Zr–Hf–Ta–O–N glass (17.6 at.% Zr, 14.6 at.% Hf, 4.4 at.% Ta, 39.3 at.% O and 24.1 at.% N)
functional: ML-r²SCAN
remark: a learned potential made the glass
static dielectric constant: 26

amorphous Sn77Ba14Mg9 oxide
functional: ML-r²SCAN
remark: a learned potential made the glass
static dielectric constant: 14

Zr₂SiO₇ (C222₁)
functional: ML-r2SCAN+rVV10
predicted band gap: 2.9 eV

Rh₆Sn₅Bi (P31m)
functional: ML-r²SCAN
predicted band gap: 0.0 eV

Y₂Sc₂MoWSe₁₂ (P321)
functional: ML-r²SCAN
static dielectric constant: 31

Sr₂MgUO₆ (Pca2₁)
functional: ML-r²SCAN
electronic permittivity by r2SCAN: 3.9

CuMgIn₄S₈ (R3m)
functional: ML-HSE
predicted band gap: 0.0 eV

Te–Nb–O glass (27.3 at.% Te, 5.2 at.% Nb and 67.5 at.% O)
functional: ML-r²SCAN
remark: a learned potential made the glass
static dielectric constant: 26